At the ML-DFT (r2SCAN) level, Pb2CaMoO6 in Fm-3m shows a valence-band hole effective mass of 1.4 m0.
According to ML-r²SCAN+rVV10, CuPd(110) on Ni2Si(100) (Co2Si structure) (remark: this method failed a lab check) has a work of separation of 3.5 J m-2.
At the ML-r²SCAN+U level, Fe3HfO11Ti2V in R3 shows a shear modulus G of 74 GPa.
According to ML-r²SCAN+rVV10, melt-quenched amorphous lanthanum hafnium aluminum silicon oxynitride (Hf/(La+Hf+Al+Si) = 0.16, Al/(La+Hf+Al+Si) = 0.12, Si/(La+Hf+Al+Si) = 0.08, N/(N+O) = 0.25) (remark: a learned potential made the glass) has a formation energy per atom of -3.1 eV per atom.
At the ML-HSE06 + spin-orbit coupling level, a ZnSe0.875S0.125/Ga0.75In0.25As heterostructure, strained to ZnSe (001) (remark: this method failed a lab check) shows a CBM of In0.25Ga0.75As relative to ZnS0.125Se0.875 of -0.4 eV.
According to ML-DFT (r2SCAN), amorphous Al51Si24Bi14Ca11 oxide (remark: a learned potential made the glass) has a low-frequency dielectric constant of 9.
At the ML-r²SCAN+rVV10 level, a film of Al(111) on RuO2(110) (rutile type) (remark: this method failed a lab check) shows a work of separation of 3.3 J m-2.
According to ML-HSE06 + spin-orbit coupling, an InP0.5625As0.4375/Zn0.8125Cd0.1875S0.875Se0.125 heterostructure, strained to InP (001) (remark: this method failed a lab check) has a VBM of InAs0.4375P0.5625 relative to Zn0.8125Cd0.1875S0.875Se0.125 of 0.8 eV.
At the ML model of a dielectric-dependent hybrid + spin-orbit coupling level, a β-Ga1.75Al0.25O3/β-Sc2O3 heterostructure, strained to β-AlGaO3 (001) (remark: this method failed a lab check) shows a VBM of β-Al0.25Ga1.75O3 relative to β-Sc2O3 of -0.1 eV.
At the ML-DFT (r2SCAN) level, 4H-SiC(0001) covered by Ga shows an interfacial energy σ of 1.5 J m-2.
According to ML-r²SCAN+rVV10, Cu2O(110)/LaN(100) (remark: this method failed a lab check) has a work of separation of 2.1 J m-2.
According to ML-r²SCAN+rVV10, BaCuLaTe3 in Cmcm has an average LTC at 300 K excluding isotope scattering, from r2SCAN Boltzmann transport calculations of 1.2 W m-1 K-1.
According to ML-r²SCAN+rVV10, the (01-15) surface of Zr3N2 in R-3m has a work function Φ of 3.3 eV.
At the ML-r²SCAN+D3 level, melt-quenched amorphous S0.52Si0.33Ge0.15 (remark: a learned potential made the glass) shows a formation energy per atom of -0.4 eV per atom.
According to ML-r²SCAN+rVV10, Li(110)/Bi2Te2Se(0001) (remark: this method failed a lab check) has a work of separation of 1.2 J m-2.
At the ML-DFT (r2SCAN) level, a stack with a mixed oxide of silver (75%) and phosphorus (25%) between amorphous SiO2 and amorphous HfO2 (remark: a learned potential made the glass; this method failed a lab check; the HfO2 is largely crystalline) shows a threshold voltage shift ΔV_th of -0.90 V.